Task: estimate the ML-HSE result for tetragonal C4H14MnN8O6 (space group P4mm).
Answer: electronic permittivity 2.49

Task: estimate the ML-r²SCAN result for the (01-11) face of trigonal SnMn4RbO2S2 (space group P-3m1).
Answer: work function 3.45 eV

Task: estimate the ML-r²SCAN result for the (120) face of tetragonal BiAuCs2 (space group P42/m).
Answer: ionization potential 2.10 eV

Task: estimate the ML-r²SCAN+rVV10 with HSE06 band edges result for a gallium vacancy defect (VGa) in monoclinic Ga2InTe3 (space group C2/m) (remark: further charges may be stable).
Answer: transition level above valence band (0/-1) 0.12 eV

Task: estimate the ML-r²SCAN result for DyHf6Zr2Mn3B24 (space group P6/mmm) (remark: 4f levels left out).
Answer: predicted band gap 0.00 eV

Task: estimate the ML-r²SCAN+rVV10 result for monoclinic RaTl2I4 (space group C2/m).
Answer: hole mass 1.20 m_e

Task: estimate the ML-r²SCAN result for a dilute Pt dopant in hexagonal zirconium (space group P63/mmc).
Answer: heat of solution from its element -1.28 eV

Q: What does ML-r²SCAN give for the (112) face of tetragonal MoLaKSO8 (space group I-4)?
A: The surface energy is 0.46 J/m².

Task: estimate the ML-r²SCAN+rVV10 with HSE06 band edges result for an orthorhombic BaSi2O5(100)/cubic Si(111) stack, coincidence cell 2.
Answer: valence offset (film less substrate) -1.23 eV

Task: estimate the ML-HSE result for tetragonal SnIn2Te4 (space group I-4).
Answer: predicted band gap 0.93 eV

Q: What does ML-r²SCAN+rVV10 give for hexagonal Ni2Bi2S5 (space group P-6m2)?
A: The predicted band gap is 0.00 eV.

Task: estimate the ML-HSE result for the (100) face of spinel CdLu2S4 (from the bulk band edges).
Answer: ionization potential 6.41 eV

Q: What does ML-r²SCAN+rVV10 give for Y4GaS3 (space group P4mm)?
A: The plasma frequency is 3.48 eV.

Q: What does ML-r²SCAN+U give for triclinic Ti2ZrMgO6 (space group P1)?
A: The hole mass is 11.5 m_e.

Task: estimate the ML-r²SCAN result for a dilute V dopant in hexagonal rhodium (space group P63/mmc).
Answer: heat of solution from its element -1.73 eV

Q: What does ML-r²SCAN give for tetragonal BiPt2Ca8 (space group P42/m)?
A: The plasma frequency is 2.11 eV.

Task: estimate the ML-HSE result for Cs2Sr4Ti2O9 (space group I4/m).
Answer: predicted band gap 5.11 eV

Q: What does ML-GGA-PBEsol give for the (100) face of monoclinic AuLa2Ge2 (space group C2/m)?
A: The surface energy is 0.98 J/m².

Task: estimate the ML-r²SCAN+rVV10 result for the HfTe2/monolayer MoSSe (Se side down) junction.
Answer: unrelaxed work of separation 0.26 J/m²

Task: estimate the ML-r²SCAN result for rhombohedral PaAlPb2O6 (space group R3).
Answer: hole mass 1.17 m_e

Task: estimate the ML-r²SCAN result for the (101) face of monoclinic TiZn3PN5 (space group P21).
Answer: ionization potential 5.18 eV

Q: What does ML-r²SCAN+rVV10 give for the (100) face of monoclinic AlTlBr4 (space group P21/c) (from the bulk band edges)?
A: The ionization potential is 7.27 eV.

Task: estimate the ML-r²SCAN with HSE06 band edges result for a tungsten-on-antimony substitution (WSb) in monoclinic Ni2Li3SbO6 (space group C2/m) (remark: further charges may be stable).
Answer: transition level above valence band (0/-1) 4.17 eV

Task: estimate the ML-r²SCAN result for orthorhombic TaKB2O6 (space group Cmc21).
Answer: mean electron effective mass 1.31 electron masses